Estimates for ideal, clean interfaces

{"compound": "V2C(110)/Ta5Si3(110) interface", "method": "estimated r²SCAN+rVV10", "ideal work of separation (W_sep) [J m⁻²]": 5.16}
{"compound": "ScS(100)/FeNi(101) interface", "method": "estimated r²SCAN+rVV10", "ideal work of separation (W_sep) [J m⁻²]": 1.87}
{"compound": "LiPd(0001)/K(111) interface", "method": "estimated r²SCAN+rVV10", "ideal work of separation (W_sep) [J m⁻²]": 1.43}
{"compound": "Pnma PdSi(101) on Cmcm TaB(001)", "method": "estimated r²SCAN+rVV10", "ideal work of separation (W_sep) [J m⁻²]": 3.98}
{"compound": "SiTe2(01-11)/Nb4N5(100) interface", "method": "estimated r²SCAN+rVV10", "ideal work of separation (W_sep) [J m⁻²]": 1.48}
{"compound": "NdZn(100)/hexagonal La(0001) interface", "method": "estimated r²SCAN+rVV10", "ideal work of separation (W_sep) [J m⁻²]": 2.03}
{"compound": "Ti3AlN(100)/ThTe(100) interface", "method": "estimated r²SCAN+rVV10", "ideal work of separation (W_sep) [J m⁻²]": 2.65}
{"compound": "Fm-3m YN(100) on P-3m1 CaZn2P2(0001)", "method": "estimated r²SCAN+rVV10", "ideal work of separation (W_sep) [J m⁻²]": 1.38}
{"compound": "Nb5Se4(100)/InSe(0001) [P-6m2] interface", "method": "estimated r²SCAN+rVV10", "remark": "this method failed a lab check: work of separation", "ideal work of separation (W_sep) [J m⁻²]": 0.17}
{"compound": "Fm-3m Ca(100) on Fd-3m LaRh2(111)", "method": "estimated r²SCAN+rVV10", "ideal work of separation (W_sep) [J m⁻²]": 1.91}
{"compound": "Pnna GeAsSe(001) on 4H SiC(11-20)", "method": "estimated r²SCAN+rVV10", "ideal work of separation (W_sep) [J m⁻²]": 0.99}
{"compound": "SrNb4O6(001)/Y3Ge4(001) interface", "method": "estimated r²SCAN+rVV10", "ideal work of separation (W_sep) [J m⁻²]": 1.38}
{"compound": "FeAl3Si2(001)/Y2C(0001) interface", "method": "estimated r²SCAN+rVV10", "ideal work of separation (W_sep) [J m⁻²]": 2.69}
{"compound": "ThGe(100)/YCu5(0001) interface", "method": "estimated r²SCAN+rVV10", "ideal work of separation (W_sep) [J m⁻²]": 2.41}
{"compound": "Mg2Sn(111)/CaAgAs(10-10) interface", "method": "estimated r²SCAN+rVV10", "ideal work of separation (W_sep) [J m⁻²]": 1.22}
{"compound": "P-3m1 Nd2O2Se(0001) on P63mc ZnS(0001)A [4H polytype]", "method": "estimated r²SCAN+rVV10", "ideal work of separation (W_sep) [J m⁻²]": 0.6}
{"compound": "R-3m Pt3Te4(0001) on Immm Na2PtO2(011)", "method": "estimated r²SCAN+rVV10", "remark": "this method failed a lab check: work of separation", "ideal work of separation (W_sep) [J m⁻²]": 0.52}
{"compound": "R-3m Ti5Al2C3(0001) on Imm2 Cu2GeTe3(101)", "method": "estimated r²SCAN+rVV10", "ideal work of separation (W_sep) [J m⁻²]": 2.93}
{"compound": "Sr3Ti2O7(001)/FeS2(100) interface", "method": "estimated r²SCAN+rVV10", "ideal work of separation (W_sep) [J m⁻²]": 0.75}
{"compound": "F-43m CdSe(111)A on F-43m GaSb(111)A", "method": "estimated r²SCAN+rVV10", "ideal work of separation (W_sep) [J m⁻²]": 0.94}
{"compound": "Cu(111)/Mo2C(010) interface", "method": "estimated r²SCAN+rVV10", "ideal work of separation (W_sep) [J m⁻²]": 3.78}
{"compound": "P-3m1 MgI2(0001) on R-3m RbLuSe2(0001)", "method": "estimated r²SCAN+rVV10", "ideal work of separation (W_sep) [J m⁻²]": 0.21}
{"compound": "hexagonal CuAlO2(10-10)/ZnIn2Se4(100) interface", "method": "estimated r²SCAN+rVV10", "ideal work of separation (W_sep) [J m⁻²]": 0.67}
{"compound": "CuRhO2(01-12)/Mg2SiO4(100) interface", "method": "estimated r²SCAN+rVV10", "ideal work of separation (W_sep) [J m⁻²]": 1.53}
{"compound": "YPd3(111)/Bi(0001) interface", "method": "estimated r²SCAN+rVV10", "ideal work of separation (W_sep) [J m⁻²]": 1.53}
{"compound": "Fm-3m LaH2(111) on Pnma BiF3(101)", "method": "estimated r²SCAN+rVV10", "remark": "this method failed a lab check: work of separation", "ideal work of separation (W_sep) [J m⁻²]": 2.45}
{"compound": "Fm-3m PtSn2(111) on Pm-3m YAg(111)", "method": "estimated r²SCAN+rVV10", "ideal work of separation (W_sep) [J m⁻²]": 2.29}
{"compound": "MnAl(201)/monoclinic MoO2(010) interface", "method": "estimated r²SCAN+rVV10", "ideal work of separation (W_sep) [J m⁻²]": 2.48}
{"compound": "NaInS2(10-14)/GaP(110) interface", "method": "estimated r²SCAN+rVV10", "ideal work of separation (W_sep) [J m⁻²]": 0.67}
{"compound": "CuAu(101) on rock salt-structured KBr(110)", "method": "estimated r²SCAN+rVV10", "remark": "this method failed a lab check: a work of adhesion's change between two substrates", "separation work [J m⁻²]": 0.52}
{"compound": "AuSn(0001)/Nb3B4(001) interface", "method": "estimated r²SCAN+rVV10", "ideal work of separation (W_sep) [J m⁻²]": 3.15}
{"compound": "TiAl(101) on C49-structured ZrSi2(001)", "method": "estimated r²SCAN+rVV10", "remark": "this method has passed no lab check, and failed one on pairs that react", "separation work [J m⁻²]": 3.13}